V2Mn2Lu2Sr3As2N6S (I4mm, tetragonal) by ML-r²SCAN -> modulus of rigidity (G) 52 GPa